crystal & space group & case & functional & remark & result \\
\hline
(101̄1) Ba₂NBr surface & #166 & from the bulk band edges & ML-HSE06 & - & ionization potential 3.14 eV \\
VN on a BeTe(001) substrate & - & - & ML-r2SCAN & - & interfacial energy γ 0.55 J m-2 \\
(100) perovskite LaLuO₃ surface & - & - & ML-r2SCAN & - & ionization potential 5.48 eV \\
Tl₂BaTe₂ & #166 & - & ML-r²SCAN+rVV10 & - & isotropic average of the lattice thermal conductivity tensor at room temperature without isotopic disorder (phonon Boltzmann equation, r2SCAN meta-GGA) 0.97 W/m-K \\
Ca₄NaAuO₆ & #63 & - & ML-r2SCAN & - & static relative permittivity 13.7 \\
Al & Fm-3m & dilute Sc solute & ML-r2SCAN & - & solution energy referenced to the solute's elemental chemical potential -1.22 eV \\
Rb2P3 & Im-3 & - & ML-r²SCAN+rVV10 & - & isotropic average of the lattice thermal conductivity tensor at room temperature without isotopic disorder (phonon Boltzmann equation, r2SCAN meta-GGA) 0.64 W/m-K \\
Sm₂O₂Te & #8 & point defect O_Te & ML-HSE06 & further charges may be stable; 4f levels left out & acceptor ionization energy (0/1−) 2.14 eV \\
Ta₃Ga₂ & #213 & - & ML-r2SCAN & - & enthalpy of formation -0.30 eV/atom \\
Mn2FePt4Si & P212121 & (001) surface & ML-r2SCAN & - & work function φ 4.76 eV \\
Rh(001) on a monoclinic tungsten trioxide-type WO₃(1̄01) substrate & - & - & ML-r²SCAN+rVV10 with HSE06 band edges & - & n-type SBH 0.06 eV \\
monolayer HfS2 on CoSi2(111) & - & - & ML-r²SCAN+rVV10 with HSE06 band edges & this method failed a lab check & n-type SBH 0.37 eV \\